Rough figures, taken from calculations and perturbed at random

* o-HfO2 [Pca21], C(O)-Mg(Hf) complex: approximate HSE06 (4+/2+) charge transition level above the VBM 2.33 eV